Approximate values from a learned model for materials that may not exist (not calculations):

non-crystalline Ge22S63Te15 / ML-r2SCAN+D3 (remark: a learned potential made the glass) / estimated band gap (tail states excluded) 1.9 eV
non-crystalline Ge39As28Te16Se17 / ML-HSE (remark: a learned potential made the glass) / estimated band gap (tail states excluded) 1.5 eV
non-crystalline Ge21As26Se38Te15 / ML-HSE (remark: a learned potential made the glass) / estimated band gap (tail states excluded) 1.8 eV
non-crystalline 71.7SiO2-21.4MgO-7Y2O3 (mol%) / ML-r²SCAN (remark: a learned potential made the glass) / estimated band gap E_g including band-tail states 4.6 eV